CuPb2InSe4 (space group I-42m)
functional: ML-r2SCAN+rVV10
zero point energy: 19.3 meV/atom